Within ML-HSE06 + SOC, the junction between In0.1875Al0.0625Ga0.75Sb and InGaSb (In fraction 0.1875), strained to InP0.875Sb0.125 (001) (remark: this method failed a lab check) is found to have a barrier height for holes going from the first layer to the second layer of -0.03 eV. Within ML-r²SCAN, the v_{Zr}^{×} defect in Zr11GeSi4 (#97) (Zr-rich) is found to have an energy of formation of 1.88 eV. Within ML-r2SCAN+D3, amorphous S19Se65Si16 (remark: a learned potential made the glass) is found to have a predicted band gap excluding tail states of 1.95 eV. Within ML-r2SCAN+rVV10, P-3m1 MgI2(0001) on P4/mmm Ba2Nb5O9(001) (remark: this method failed a lab check) is found to have a work of separation of 0.42 J m-2.